Learned estimates of DFT results (not first-principles results).

[ML-r²SCAN] TiLa2S5 (Pnma, #62): elastic constant (C13) = 55 GPa